Estimates only: a machine-learned model predicted what each named method would give, and no value below is a calculation or measurement. Some random noise has been added.

Modelling a vacancy of O next to interstitial Co in HfO2 (Pca21) with estimated HSE, one finds that the E_bind for neutral defects (energy cost of separating the pair) is 1.64 eV.
What does estimated r²SCAN give for the interfacial dopant segregation energy of P on the Ge sublattice in the interfacial region of Ti2N (relaxed from COD 1100031)/Ge(100) (remark: an idealized interface)? -1.5 eV.
Turning to the interface between TiN(001) and MgTiO3(10-14) containing 2.7 atoms of C per square nanometre (remark: this method failed a lab check: a work of adhesion's change between two substrates), the estimated r2SCAN+rVV10 work of separation after relaxation amounts to 1.14 J m⁻².
The table lists the estimated r2SCAN+rVV10 interfacial work of separation (both surfaces relaxed, impurity retained by the one that binds it more strongly) for Os(0001) on PtCoO2(01-12) with 1.0e15 atoms/cm² of Cl between them (remark: this method has passed no lab check, and failed one on pairs that react) as 0.67 J m⁻².
